{"formula": "Ba10(PO4)6S", "sg": "P-3", "xc": "ML-r2SCAN meta-GGA", "effective mass of electrons [m_e]": 1.23}